ML-HSE06 with spin–orbit coupling gives Cd0.25Mg0.75S0.875Se0.125/GaSb on Hg0.1875Zn0.8125S(001) (remark: this method failed a lab check) an electron barrier from the first layer into the second of -0.11 eV.
ML-r²SCAN gives rhombohedral K$_2$Nd$_2$IrO$_7$(0001) surface (space group R$\bar{3}$c, No. 167) a surface energy of 0.44 J/m2.